We used a machine-learned model to estimate what the named method would give for every value below; these are not calculations or measurements. Some random noise has been added.

For a single Te atom replacing N adjacent to Re at a site normally held by Ga in GaN, the ML-HSE06 complex binding energy (sum of the two neutral formation energies minus that of the neutral pair) is 1.2 eV.
Here the neutral complex binding energy for zinc-blende AlAs with a single Se atom replacing As sitting right next to Re at a site normally held by Al is given by ML-HSE06 as 0.44 eV.
ML-HSE06 predicts the neutral binding energy (referenced to the two isolated neutral defects, positive if pairing is favoured) for B at an interstitial site and As occupying one Cd site side by side in zinc-blende CdTe to be about 2.34 eV.
The value we adopt for the ML-HSE06 neutral-pair binding energy (positive when the pair is more stable than its separate neutral parts) of the nearest-neighbour configuration of the Ag_i defect and one Cr atom in an interstitial position in zinc-blende ZnSe is about 0.6 eV.
